Surrogate-model predictions

formula & method & remark & work of separation W$_{sep}$ [J/m²] \\
\hline
film of TaSi$_{2}$(0001) on trigonal SiO$_{2}$(01$\bar{1}$1) & ML-r²SCAN+rVV10 & this method failed a lab check: work of separation & 2 \\
film of β-W(100) on perovskite CaSnO$_{3}$(010) & ML-r²SCAN+rVV10 & this method failed a lab check: work of separation & 3.2 \\
F-43m BN(110) on Pnma MoO3(100) & ML-r²SCAN+rVV10 & - & 0.9 \\
film of Ti$_{2}$AlN(0001) on LaB$_{6}$(111) & ML-r²SCAN+rVV10 & - & 4.1 \\
film of TmIn$_{3}$(100) on Nb$_{2}$B$_{3}$(010) & ML-r²SCAN+rVV10 & - & 3.6 \\
film of Ta$_{2}$N(0001) on Ti$_{3}$O(0001) & ML-r²SCAN+rVV10 & - & 7.2 \\
film of Ti$_{2}$AlC(0001) on B$_{13}$C$_{2}$(0001) & ML-r²SCAN+rVV10 & - & 4.7 \\
film of Cu$_{3}$Au(110) on Sr$_{2}$Ru$_{3}$O$_{10}$(10$\bar{1}$) & ML-r²SCAN+rVV10 & - & 2.2 \\
film of Bi$_{2}$TeO$_{5}$(100) on RuP$_{2}$(010) & ML-r²SCAN+rVV10 & - & 0.7 \\
film of KI(100) on AgTcO$_{4}$(101) & ML-r²SCAN+rVV10 & - & 0.5 \\
I4/mmm TiAl3(001) on Cmm2 V2MoO8(010) & ML-r²SCAN+rVV10 & this method failed a lab check: work of separation & 3.3 \\
film of Nb$_{5}$Se$_{4}$(110) on MoSi$_{2}$(001) & ML-r²SCAN+rVV10 & - & 1.6 \\
film of InAs(110) on Ag$_{2}$SeO$_{4}$(011) & ML-r²SCAN+rVV10 & - & 1 \\
film of ZrB$_{2}$(10$\bar{1}$1) on CoGa$_{3}$(111) & ML-r²SCAN+rVV10 & - & 2.6 \\
film of Cr$_{2}$AlC(10$\bar{1}$0) on LaSeF(10$\bar{1}$0) & ML-r²SCAN+rVV10 & this method failed a lab check: work of separation & 0.4 \\
Al3Sc(111) on SrO(001) (rock salt structure) & ML-r²SCAN+rVV10 & this method failed a lab check: a work of adhesion's change between two substrates & 0.8 \\
film of TiAl(110) on NaInSe$_{2}$(10$\bar{1}$4) & ML-r²SCAN+rVV10 & this method failed a lab check: work of separation & 1.6 \\
film of CuAu(001) on Cs$_{2}$O(10$\bar{1}$4) & ML-r²SCAN+rVV10 & this method failed a lab check: work of separation & 0.7 \\
P63/mmc Ti2InN(10-10) on Im-3m Fe(110) & ML-r²SCAN+rVV10 & - & 2.5 \\
film of Mg(10$\bar{1}$0) on ZnSiO$_{3}$(100) & ML-r²SCAN+rVV10 & this method failed a lab check: work of separation & 2.3 \\
film of Ti$_{3}$AlN(100) on LaMg$_{3}$(100) & ML-r²SCAN+rVV10 & - & 1.8 \\
film of Ca$_{3}$V$_{2}$O$_{8}$(100) on InGaN$_{2}$(110) [wurtzite (10-10)] & ML-r²SCAN+rVV10 & - & 1.8 \\
film of Pt$_{5}$Se$_{4}$(001) on Ta(110) & ML-r²SCAN+rVV10 & - & 3.5 \\
film of LaCu$_{2}$(0001) on AlSb(111)A & ML-r²SCAN+rVV10 & this method failed a lab check: work of separation & 2 \\